crystal & symmetry & system & method & CBM depth below vacuum [eV] \\
\hline
Ag2MgGeSe4(010) surface & Pmn2_1 & from the bulk band edges & ML-DFT-r2SCAN & 4.6 \\
FrInW2Se8 & P2/c & (010) surface, from the bulk band edges & ML-DFT-r2SCAN & 3.7 \\